Values estimated by a neural network for known or invented materials:

La$_{3}$Si$_{6}$AgPd$_{8}$S$_{2}$(100) slab (I4/mmm, no. 139) by ML-RPBE => adsorption energy of NH$_{2}$ calculated with the RPBE functional -0.57 eV
YSi on O-terminated diamond(110) by ML-r2SCAN => interfacial energy per unit area (γ$_{int}$) -3.51 J/m2